Estimates for ideal, clean interfaces

ML-estimated r2SCAN+rVV10 gives Cmcm Pd3S(110) on Pm-3m PdCu3(110) a work of separation of 3.33 J/m². ML-estimated r2SCAN+rVV10 gives HfSi(001) (Pnma) on a Zr3AlN(001) (Cmcm) substrate a work of separation of 2.82 J/m². ML-estimated r2SCAN+rVV10 predicts that R-3m PtCoO2(11-20) on R-3m PdCoO2(01-12) has a work of separation of 1.96 J/m². ML-estimated r2SCAN+rVV10 gives KAuO2(010) (Pmmm) on a BaO2(001) (I4/mmm) substrate a work of separation of 0.24 J/m². ML-estimated r2SCAN+rVV10 predicts that PdSi(111) (Pnma) on a Ru(10-10) (P63/mmc) substrate has a work of separation of 4.58 J/m². ML-estimated r2SCAN+rVV10 gives Ta2Te3(20-1) (C2/m) on a BeS(100) (F-43m) substrate (remark: this method failed a lab check: work of separation) a work of separation of 0.33 J/m². ML-estimated r2SCAN+rVV10 predicts that PrHg(110) (Pm-3m) on a NbP(103) (I41md) substrate has a work of separation of 2.14 J/m². ML-estimated r2SCAN+rVV10 gives NiAl(110) (Pm-3m) on a PdP2O6(210) (Pmna) substrate (remark: this method failed a lab check: work of separation) a work of separation of 1.55 J/m².